Estimated by a model fitted to DFT

crystal  system  method  migration barrier [eV]
germanium  P diffusing interstitially, +1 charge state  ML-predicted r²SCAN  0.53
4H-carborundum  Mg diffusing interstitially, +2 charge state  ML-r²SCAN  2.21